| compound | functional | remark | static dielectric constant |
|---|---|---|---|
| amorphous Ge22Sb15Se63 | ML-r2SCAN | a learned potential made the glass | 13 |